Estimates for ideal, clean interfaces

crystal	functional	interfacial work of separation [J/m²]
Im-3m Fe(100) on Ccce AuSn4(010)	ML-predicted r²SCAN+rVV10	2.98
I4/mmm Sr4As2O(001) on P41212 SiO2(001)	ML-predicted r²SCAN+rVV10	2.94